A fitted model's guesses for possibly hypothetical materials (not first-principles results):

1. amorphous Ga96Si4 oxide: ML-r2SCAN (remark: a learned potential made the glass) ε<sub>s</sub> 10.8